Output of a DFT surrogate for materials that may not exist:

Compound	Symmetry	Case	Functional	Remark	Result
monoclinic Ge1 O6 S2	P21/c	Sb incorporated on the O sublattice (SbO)	ML-r2SCAN with HSE06 band edges	further charges may be stable	(0/-) level relative to the valence band maximum 3.62 eV
monoclinic Cs1 Rb1 S2 Se1 Si1	C2/m	-	ML-r2SCAN+rVV10	-	hole eff. mass 2.82 m_0
KLaS2(10-14) (R-3m) deposited on CdSe(110) (F-43m)	-	-	ML-r2SCAN+rVV10	this method failed a lab check	work of separation per unit area 0.52 J/m^2
GaAl3O6	P-1	Al on Ga's site, in the growth that favours it most	ML-r2SCAN with HSE06 band edges	further charges may be stable	midgap formation energy -0.11 eV
GeO2	Pca21	interstitial Ge	ML-HSE06	further charges may be stable	(+/0) level relative to the valence band maximum 4.14 eV
orthorhombic Ge2 Mg1 O5	Pbam	-	ML-r2SCAN+rVV10	-	average lattice thermal conductivity κL at room temperature without isotope scattering (Boltzmann transport equation, r2SCAN) 8.0 W/(m·K)
Ti2Si3S	Cmcm	(113) surface	ML-RPBE	-	ΔE_ads(OOH) at the RPBE level 2.52 eV
cubic W	Im-3m	dilute limit of Y doping	ML-r2SCAN	-	solution energy relative to the elemental solute 2.49 eV